All results below come from a machine-learned surrogate that estimates what the named method would give; none is a calculation or measurement. Some random noise has been added.

With exchange and correlation described by estimated HSE06, the pair stabilization energy (energy saved by combining two neutral defects into a neutral complex) for the Sc interstitial captured by a vacant O site in bixbyite Sc2O3 is about 0.51 eV.
Next is substitutional Ni on the B site and Ni substituting for B on neighbouring sites in BN (P63/mmc), where estimated HSE06 puts the binding energy (drop in energy from two distant neutral defects to one neutral pair) at 0.7 eV.
For the neutral complex binding energy for the Mo vacancy immediately neighbouring a single Ni adatom in monolayer MoSe2, the estimated HSE06 value is 4.3 eV.
Entry for a single B interstitial and one Pt atom in an interstitial position in adjacent positions in the Cu2O (Pn-3m) lattice: estimated HSE06 complex binding energy (sum of the two neutral formation energies minus that of the neutral pair) = 3.3 eV.
Next is a pair of adjacent defects in rhombohedral LaAlO3 comprising Bi occupying one O site and a single Nb atom replacing Al, where estimated HSE06 puts the association energy (energy released on pairing, with all species neutral) at 2.7 eV.
The estimated HSE06 binding energy (neutral pair relative to its separate neutral parts, positive if bound) for monoclinic HfO2 with an interstitial H atom sitting right next to a single Au interstitial is about 2.9 eV.
